Crystal & Symmetry & Case & Method & Remark & Result \\
\hline
FrPbCr$_2$F$_9$ & Pnma, no. 62 & - & ML-r²SCAN+U shifted to the HSE06 gap & - & 589 nm birefringence 0.013 \\
CoCu$_3$Ni$_2$F$_{16}$ & P$\bar{1}$, no. 2 & - & ML-r²SCAN+U & - & ∂E$_g$/∂p -1 meV/GPa \\
La$_3$AlZn$_6$Au$_4$ & Pmma, no. 51 & - & ML-r2SCAN meta-GGA & - & product of resistivity and electron mean free path along the most favourable axis 13 ×10⁻¹⁶ Ω m² \\
HfPt$_6$Si$_4$ & P$\bar{6}$m2, no. 187 & - & ML-r2SCAN meta-GGA & - & D(E$_F$) 0.37 per eV per atom \\
Hf$_2$Cu$_3$Ni$_4$ & C2, no. 5 & - & ML-r2SCAN meta-GGA & - & maximum magnetic moment on an individual atom 0.19 μB \\
film of cubic lithium(100) on tetragonal silver aluminum sulfide (103) & - & - & ML-r²SCAN+rVV10 with HSE06 band edges & this method failed a lab check & p-type barrier height 2.4 eV \\
La$_2$IrIn$_9$ & P4/mmm, no. 123 & - & ML-r2SCAN meta-GGA & - & interband part of Im ε(ω) at a photon energy of 0.5 eV 80 \\
YZn$_{14}$PdRu$_2$ & I4$_1$/amd, no. 141 & - & ML-r2SCAN meta-GGA & - & lowest plasmon excitation energy 14 eV \\
RbLuTe$_2$ & R$\bar{3}$m, no. 166 & 300 K & ML-r²SCAN+rVV10 & - & isochoric heat capacity Cv 1.1 MJ/(m³ K) \\
Zr$_6$PdC & P2/m, no. 10 & - & ML-r2SCAN meta-GGA & - & optical reflectivity R at 550 nm 54 % \\
NbCoSi2 & Cmcm & - & ML-r2SCAN meta-GGA & - & bulk modulus (K) 210 GPa \\
MnNiS & Pnma, no. 62 & - & ML-r2SCAN meta-GGA & - & d(log moment)/d(log volume) 0.5 \\
KCu2ICl2 & P21 & - & ML-r²SCAN+rVV10 & - & estimated lowest direct bandgap including spin-orbit interaction 2.3 eV \\
CsTaF$_6$ & C2/m, no. 12 & - & ML-r²SCAN shifted to the HSE06 gap & - & photon energy at which the direct absorption coefficient reaches 1 μm⁻¹ 8.7 eV \\
CuIn$_3$ & I4/mmm, no. 139 & - & ML-r2SCAN meta-GGA & - & optical reflectivity R at 650 nm 85 % \\
Ta$_3$Bi$_5$ & P4/mmm, no. 123 & - & ML-r²SCAN+rVV10 & - & spectral width of the hyperbolic regime 0.00 eV \\